Cu(111) bonded to Ti-terminated Ti2AlC(0001) (211 MAX structure) by ML-r²SCAN+rVV10 → spacing 2.3 Å
CuZn(110) bonded to HfGeO4(001) (scheelite structure) by ML-r²SCAN+rVV10 → spacing 2.1 Å